Learned estimates of DFT results for known or invented materials

crystal & symmetry & theory & result \\
\hline
Nb2Co2GaSb & I-42d & ML-r²SCAN & Young's modulus 240 GPa \\
Mg5Zn4B & P4/mmm & ML-r²SCAN & bulk over shear modulus 2.16 \\
BaMnTl2Hg2F17 & P2_1 & ML-r²SCAN & hole density of states mass 9.8 m_e \\
SrPd2As & R-3m & ML-r²SCAN & sunlight absorbed by an opaque piece 46.3 % \\
BaRhIn & C2/m & ML-r²SCAN & mean sound speed 1.75 km/s \\
YInIrO6 & P-31c & ML-r²SCAN & magnon bandwidth 41 meV \\
Ca2YNi4Ga2 & C2/m & ML-r²SCAN & elastic constant (C44) 37.5 GPa \\
U3TiCd2Ni2 & P-6 & ML-r²SCAN & least unscreened plasma energy over polarisations 1.55 eV \\